Formula & Theory & Remark & Electron injection barrier [eV] \\
\hline
amorphous Si$_{0.7}$Zr$_{0.3}$O$_2$/monolayer WS$_2$ stack & ML-r2SCAN with hybrid band edges & a learned potential made the glass; this method failed a lab check & 2.2 \\